Estimated by a model fitted to DFT

compound & method & remark & result \\
\hline
orthorhombic silicon diselenide (110) deposited on cubic rubidium fluoride (100) & ML-predicted r²SCAN+rVV10 & - & work of interfacial separation 0.2 J m⁻² \\
spinel magnesium scandium sulfide (110) deposited on orthorhombic perovskite NdRhO3(100) & ML-predicted r²SCAN+rVV10 & - & work of interfacial separation 1.9 J m⁻² \\
monoclinic Ni3Sn4(001) deposited on tetragonal lead titanate (210) & ML-predicted r²SCAN+rVV10 & this method failed a lab check: work of separation & work of interfacial separation 1.1 J m⁻² \\
delafossite PtCoO2(01-12) deposited on rutile-type ruthenium dioxide (101) & ML-predicted r²SCAN+rVV10 & - & work of interfacial separation 1.7 J m⁻² \\
Fm-3m Al(100) on P63/mmc K3As(10-11) & ML-predicted r²SCAN+rVV10 & this method failed a lab check: work of separation & work of interfacial separation 0.5 J m⁻² \\
cubic cadmium selenide (111)A deposited on corundum-type Mg4Nb2O9(0001) & ML-predicted r²SCAN+rVV10 & - & work of interfacial separation 0.7 J m⁻² \\
B1 terbium monotelluride (100) deposited on orthorhombic lead chloride (001) & ML-predicted r²SCAN+rVV10 & this method failed a lab check: work of separation & work of interfacial separation 0.7 J m⁻² \\
orthorhombic Cu3Sn(001) deposited on rhombohedral NaTlO2(10-14) & ML-predicted r²SCAN+rVV10 & this method failed a lab check: work of separation & work of interfacial separation 0.8 J m⁻² \\
hcp erbium(0001) deposited on P-Ti3AlC(111) & ML-predicted r²SCAN+rVV10 & - & work of interfacial separation 3.7 J m⁻² \\
cubic Co2MnGa(100) deposited on B1 lithium fluoride (100) & ML-predicted r²SCAN+rVV10 & this method failed a lab check: work of separation & work of interfacial separation 0.7 J m⁻² \\
thortveitite-structured yttrium disilicate (111)–Pt3Sn(111) interface & ML-predicted r²SCAN+rVV10 & this method failed a lab check: a work of adhesion's change between two substrates & work of separation (WoS) 0.9 J m⁻² \\
cubic TmAu(110) deposited on hexagonal zirconium(0001) & ML-predicted r²SCAN+rVV10 & - & work of interfacial separation 2.9 J m⁻² \\
Im-3m Cr(100) on Pm-3m NbIr3(100) & ML-predicted r²SCAN+rVV10 & - & work of interfacial separation 5.1 J m⁻² \\
pyrochlore bismuth iridate (100) deposited on B2 HoHg(100) & ML-predicted r²SCAN+rVV10 & - & work of interfacial separation 4.9 J m⁻² \\
pyrochlore bismuth ruthenate (111) deposited on tetragonal tantalum dioxide (100) & ML-predicted r²SCAN+rVV10 & - & work of interfacial separation 1.9 J m⁻² \\
antifluorite diiridium phosphide (111) deposited on cubic HfRu(100) & ML-predicted r²SCAN+rVV10 & - & work of interfacial separation 5 J m⁻² \\